Surrogate-model predictions for known or invented materials (not first-principles results).

ML-PBEsol with spin–orbit coupling run on BiZnAu2 [P21/m, No. 11] finished: ρ(300 K) = 25.2 uOhm cm
ML-r2SCAN run on Sn6Zr4Mg5Ba5 [Cmcm, No. 63] finished: ρ(300 K) = 161 uOhm cm
ML-r2SCAN run on Sr3CaY4Hf8C4N12 [P-4m2] finished: ρ(300 K) = 40.5 uOhm cm
ML-r2SCAN run on RhMoNbTi [P-3m1, No. 164] finished: ρ(300 K) = 21.8 uOhm cm
ML-PBEsol with spin–orbit coupling run on PbPdGa [P-62m, No. 189] finished: ρ(300 K) = 31.1 uOhm cm
ML-PBEsol run on AlMnSr [P4/nmm, No. 129] finished: ρ(300 K) = 80 uOhm cm
ML-r2SCAN run on Ta2La3N6 [I4/mmm, No. 139] finished: ρ(300 K) = 56 uOhm cm
ML-PBEsol run on Ga3CuPd [Cmcm, No. 63] finished: ρ(300 K) = 13.2 uOhm cm
ML-PBEsol with spin–orbit coupling run on IrLaB2 [P4/nmm, No. 129] finished: ρ(300 K) = 45.7 uOhm cm
ML-PBEsol run on AlY3Si5 [I41md, No. 109] finished: ρ(300 K) = 36.4 uOhm cm
ML-r2SCAN run on In4Mo4AsN7 [P-42m] finished: ρ(300 K) = 43.7 uOhm cm
ML-r2SCAN run on Sn2Co6Zn3Hf10As8 [P4/mmm, No. 123] finished: ρ(300 K) = 43.1 uOhm cm
ML-PBEsol run on Fe3Nb3C [Fd-3m, No. 227] finished: ρ(300 K) = 129 uOhm cm
ML-r2SCAN run on Ca4Zn3SbTeAu3 [C2, No. 5] finished: ρ(300 K) = 50 uOhm cm
ML-r2SCAN run on SrTiFe2Ge3 [Cmcm] finished: ρ(300 K) = 105 uOhm cm
ML-r2SCAN run on SnCu [Pnma, No. 62] finished: ρ(300 K) = 7.8 uOhm cm
ML-PBEsol run on SnGaS2 [I4/mcm, No. 140] finished: ρ(300 K) = 54 uOhm cm
ML-r2SCAN run on Ir6Fe3In10Mn3Mg2 [P63/mmc, No. 194] finished: ρ(300 K) = 78 uOhm cm
ML-r2SCAN run on ordered Sn0.5Ge0.5 [Pnnm, No. 58] finished: ρ(300 K) = 32.3 uOhm cm
ML-r2SCAN run on Ga6In6Y2La3 [I-4m2, No. 119] finished: ρ(300 K) = 53 uOhm cm
ML-r2SCAN run on RbNb2Mo2H2C [P42/mmc, No. 131] finished: ρ(300 K) = 21.9 uOhm cm
ML-r2SCAN run on Zn6Nb2La [Immm, No. 71] finished: ρ(300 K) = 69 uOhm cm
ML-PBEsol with spin–orbit coupling run on Ta8SbMo [P-3m1] finished: ρ(300 K) = 50 uOhm cm
ML-PBEsol run on Nb3AuS6 [P6322, No. 182] finished: ρ(300 K) = 89 uOhm cm